| crystal | symmetry | case | functional | remark | result |
|---|---|---|---|---|---|
| PdBaF₆ | R-3m, No. 166 | - | ML-r2SCAN | - | gap slope with pressure 2 meV/GPa |
| Y₂SiO₇C | P-1, No. 2 | 300 K | ML-r2SCAN | - | lattice thermal conductivity 4.4 W/(m K) |
| Ni₂GdLaSr₂Te₂O₁₂ | P2₁, No. 4 | - | ML-r2SCAN+U | - | estimated least direct gap 1.78 eV |
| Zn₂Tl₃F₇ | I4/mmm, No. 139 | - | ML-r2SCAN + SOC | - | valence spin splitting 0.00 meV |
| Pm-3m FeCo(110) on F-43m AlSb(110) | - | - | ML-r2SCAN+rVV10 with HSE06 band edges | this method failed a lab check | hole barrier 0.75 eV |
| Rh₂ScZr₄Mg₆Y₇La₄ | P3m1, No. 156 | - | ML-r2SCAN | - | formation energy with spin-orbit coupling -0.20 eV/atom |
| GaCo₅Y₄ | P4/mmm, No. 123 | - | ML-r2SCAN | - | plasmonic quality −ε1/ε2 at 633 nm 0.01 |
| Sn₄MnMg₃Sr₄ | P2₁/c, No. 14 | 300 K | ML-r2SCAN | - | frequency below which heat is carried (90%) 88 cm-1 |
| SrAgPO4 | Pm | - | ML-r2SCAN + SOC | - | r2SCAN gap with the coupling 2.57 eV |
| AuPdMgY | F-43m, No. 216 | - | ML-r2SCAN | - | wavelength (dip in reflectance) 434 nm |
| ZrPtAu2 | Pmmn | - | ML-r2SCAN | - | reflectance (633 nm) 48.0 % |
| MnSrP₂O₇ | P2₁/c, No. 14 | 300 K | ML-r2SCAN+U | - | heat capacity weighted anharmonic linewidth percent of frequency 2.44 |